Values estimated by a neural network:

ML-r²SCAN predicts that La6Ti6Hg2BN2 (space group Pm-3m, #221) has a ρ(300 K) of 115 uOhm cm. ML-r²SCAN gives Ir9Pt5 (space group P-31m, #162) a ρ(300 K) of 14 uOhm cm. ML-r²SCAN gives La4S3 (space group Cmmm, #65) a ρ(300 K) of 51 uOhm cm. ML-r²SCAN gives Fe5Ni5Ge6 (space group Pm, #6) a ρ(300 K) of 62 uOhm cm. ML-r²SCAN gives Sc2SnN (space group P-3m1, #164) a ρ(300 K) of 20 uOhm cm. ML-r²SCAN gives Ta3Al2Tc8Os3 (space group Pm, #6) a ρ(300 K) of 35 uOhm cm. ML-PBEsol with spin–orbit coupling gives Ga2Ag (space group Fd-3m, #227) a ρ(300 K) of 13 uOhm cm. ML-PBEsol gives Ca2Pd2Ge (space group Fdd2, #43) a ρ(300 K) of 69 uOhm cm. ML-PBEsol predicts that HfTiAs2 (space group P63mc, #186) has a ρ(300 K) of 37 uOhm cm. ML-PBEsol with spin–orbit coupling gives Sc4Nb3Ge3Te5 (space group Cmme) a ρ(300 K) of 44 uOhm cm. ML-r²SCAN predicts that Th3As2Te (space group P-3m1, #164) has a ρ(300 K) of 23 uOhm cm. ML-PBEsol predicts that Ti5Bi2Te2As2 (space group Immm, #71) has a ρ(300 K) of 76 uOhm cm.